According to ML-r2SCAN+rVV10, Po3Ta2 (C2/m, #12) has an interband ε2 at 5 eV of 11.8.
At the ML-r2SCAN level, FrZn2(BO3)Cl2 (R32) shows an absolute hydrostatic piezoelectric constant dh of 0.02 pC/N.
According to ML-r2SCAN with spin–orbit coupling, Ca2Na2O6Te (C2/m, #12) has a CB spin splitting of 0.0 meV.
At the ML-r2SCAN shifted to the HSE06 gap level, KLiWO4·H2O (Pbca) shows an index of refraction n for 589 nm light of 1.69.